# Properties predicted by machine learning for possibly hypothetical materials (not calculations)

According to ML-r²SCAN with HSE06 band edges, H$_\text{i}$ in CuInS$_2$ in P$\bar{4}$m2 (remark: further charges may be stable) has a transition level ε(0/-) measured from the VBM of 1.21 eV.

At the ML-HSE06+SOC level, the Si–Si$_{0.46875}$Ge$_{0.53125}$ heterointerface on a (001) Ge substrate (remark: this method failed a lab check) shows a conduction band step from Si to Si$_{0.46875}$Ge$_{0.53125}$ of 0.46 eV.

According to ML-DFT (r2SCAN), Pd$_6$GaSb$_2$ in P$\bar{6}$2m has an E$_f$ of -0.50 eV atom⁻¹.

According to ML-r²SCAN+rVV10 with HSE06 band edges, an In (101) contact to 1L-MoTe$_2$ (remark: this method failed a lab check) has a barrier height Φ$_{Bn}$ of 0.36 eV.

At the ML-r²SCAN+D3 level, Ga–Sb–Se glass (7 at.% Ga, 13 at.% Sb and 80 at.% Se) (remark: a learned potential made the glass) shows an energy of formation per atom of -0.09 eV atom⁻¹.

According to ML-r²SCAN+rVV10, a tetragonal CdSnP$_2$ (110)/tetragonal CuAu (101) junction (remark: this method failed a lab check) has an interface separation energy of 1.65 J/m2.

According to an ML model of the study of a defect (r²SCAN, against HSE06's band edges), Sm$_\text{La}$ in La$_3$CuSnS$_7$ in Pban (remark: further charges may be stable) has an E$_{form}$ (mid-gap Fermi level, growth conditions favoring the defect) of 0.11 eV.

At the ML-r²SCAN+rVV10 level, WN glass (atomic ratio W:N = 90:10, 2.280 g/cc) (remark: a learned potential made the glass) shows a modulus of elasticity in tension of 264 GPa.

According to ML-r²SCAN with HSE06's shift, niobium zirconium gallium oxide glass (Zr/(Nb+Zr+Ga) = 0.44, Ga/(Nb+Zr+Ga) = 0.08) (remark: a learned potential made the glass; this method failed a lab check) has an estimated E$_g$ (Tauc) of 4.32 eV.

According to ML-r²SCAN with HSE06 band edges, Li$_\text{As}$ in Ba$_2$SrAs$_4$ in Fdd2 (remark: further charges may be stable) has a transition level ε(0/-) measured from the VBM of 0.84 eV.

According to ML-r²SCAN+rVV10 with HSE06 band edges, tetragonal CuAl$_2$ (211)/β-Zr$_2$N$_2$S (0001) (remark: this method failed a lab check) has a barrier height Φ$_{Bn}$ of -0.18 eV.

At the ML-r²SCAN+U level, MnHf$_2$VO$_6$ in P1 shows a conduction-band effective mass of 6.0 m₀.

According to ML-r²SCAN+rVV10 with HSE06 band edges, a monoclinic HfSe$_3$ (001)/hexagonal MoTe$_2$ (0001) stack has a valence band step from MoTe$_2$ to HfSe$_3$ of -0.40 eV.

According to ML-r²SCAN with HSE06 band edges, Si$_\text{Al}$ in AlV$_3$O$_9$ in C2/c (remark: further charges may be stable) has a transition level ε(+/0) measured from the VBM of 3.09 eV.

According to ML-PBE0, La$_{15}$YO$_4$H$_{24}$ in Cm has an estimated band gap E$_g$ of 0.27 eV.

According to ML-DFT (r2SCAN), zirconium dissolved at low concentration in bcc Cr has a solution enthalpy referenced to the pure solute element of 1.79 eV.